ML estimates for materials that may not exist

HfRh/BeTe (001) metal-semiconductor junction / ML-DFT-r2SCAN / interfacial energy σ: 0.6 J/m2
P63/mmc TaS2(0001) on R-3m Ba3P2O8(01-15) / ML-r2SCAN+rVV10 with HSE06 band edges (remark: this method failed a lab check) / electron injection barrier: 5.2 eV
tetragonal Ir3Pt in P4/mmm / ML-DFT-r2SCAN / ħω_p: 8.4 eV
LaScO3/LaScO3 on a (001) BaHf0.25Ti0.75O3 substrate / an ML model of a dielectric-dependent hybrid with spin–orbit coupling (remark: this method failed a lab check) / hole barrier from the first layer into the second layer: 0.0 eV
amorphous Si86Hf14 at 2.244 g/cm³ / ML-r2SCAN+rVV10 (remark: a learned potential made the glass) / tensile modulus: 114 GPa
tetragonal Sc2V3Si4 in P41212, (001) surface plane / ML-DFT-r2SCAN / work function: 3.8 eV
monoclinic Rb3Mg2 in C2/c, (11-1) surface plane / ML-r2SCAN+rVV10 / work function: 2.1 eV
a-SiO2/PmO_x/a-HfO2 / ML-DFT-r2SCAN (remark: a learned potential made the glass; this method failed a lab check; the HfO2 is largely crystalline) / threshold voltage shift ΔV_th: -0.55 V
amorphous Sn39Ge26Si20Ga15 oxide / ML-r2SCAN+rVV10 (remark: a learned potential made the glass) / energy of formation ΔE_f: -2.0 eV atom⁻¹
amorphous Sm0.9Al0.1O1.5 on 3C-SiC / ML-r2SCAN with hybrid band edges (remark: a learned potential made the glass; this method failed a lab check; 4f levels left out) / electron tunneling barrier: 2.7 eV
KY3CuPtF14 in Pc / ML-DFT-r2SCAN / formation energy per atom: -3.4 eV atom⁻¹
orthorhombic Ti4Sn11WO32 in Fmm2, evaluated at temperature T = 300 K / ML-DFT-r2SCAN / isotopically pure κ_ph: 15 W/m-K
Lu4Cu3AuS8 in R-3m, (01-15) surface, from the bulk band edges / ML-DFT-r2SCAN / valence band maximum below the vacuum level: 5.1 eV
amorphous Zn0.62Ge0.21Si0.09Al0.08O1.34 / ML-r2SCAN+rVV10 (remark: a learned potential made the glass) / tensile modulus: 87 GPa
rhombohedral PdCoO2 (01-12) on a trigonal BaMg2P2 (0001) substrate / ML-r2SCAN+rVV10 (remark: this method failed a lab check) / ideal work of separation: 1.4 J/m2
AlAu2 in I4/mmm, (001) surface / ML-DFT-r2SCAN / work function: 4.8 eV
cubic MoSi63 in P-43m / ML-DFT-r2SCAN (remark: without LO-TO splitting) / maximum zone-center phonon frequency (no LO-TO splitting): 520 1/cm
Ir(111) on YB2(10−11) (aluminium diboride structure) / ML-r2SCAN+rVV10 (remark: this method failed a lab check) / ideal work of separation: 4.0 J/m2
monoclinic PtMnS4 in C2/m / ML-r2SCAN+rVV10 / predicted E_gap: 0.5 eV
orthorhombic Mg2VO4Br in Pbcm / ML-DFT-r2SCAN / ε_inf: 3.4
cubic Ni2TiSiO6 in Fm-3m / ML-DFT-HSE06 / ε_inf: 4.8
orthorhombic MgCd2As2 in Ibca, temperature: 300 / ML-DFT-r2SCAN / isotropic average of the lattice thermal conductivity tensor at 300 K without isotopic disorder (phonon Boltzmann equation, r2SCAN meta-GGA): 0.8 W/m-K
tetragonal Ti3TaIr2 in P4/mmm / ML-DFT-r2SCAN / predicted E_gap: 0.0 eV
MgS1−xTex (x = 0.6875)/AlxGa1−xSb (x = 0.4375) on a (110) GaSb substrate / ML-HSE06 with spin–orbit coupling (remark: this method failed a lab check) / electron barrier from the first layer into the second layer: -0.1 eV
orthorhombic Rh2O3 (010) on orthorhombic Bi2Al4O9 (100) / ML-r2SCAN+rVV10 with HSE06 band edges / hole barrier from the film into the substrate: 0.3 eV
RuRh5Pt2 in I4/mmm / ML-DFT-HSE06 / predicted E_gap: 0.0 eV
triclinic KCuPaSe3 in P1 / ML-r2SCAN+rVV10 / hole effective mass m_h*: 21 m_0
orthorhombic LiAlSe2 in Pna21 / ML-r2SCANh / low-frequency dielectric constant: 7
PbMg8Si7F48 in P1 / ML-DFT-r2SCAN / hole effective mass m_h*: 32 m_0
ErSnSe3 in R-3, (11-23) surface / ML-r2SCAN+rVV10 (remark: 4f levels left out) / valence band maximum below the vacuum level: 5.4 eV
ML α-In2Se3 (octahedral In down)/Ir (111) interface / ML-r2SCAN+rVV10 / work of separation without relaxation: 1.6 J/m2
hexagonal Nd3ZnAlS7 in P63 / an ML model of a calculation of effective masses (r2SCAN on HSE06's structure, without spin-orbit coupling) / ⟨m_h*⟩: 1.1 m_0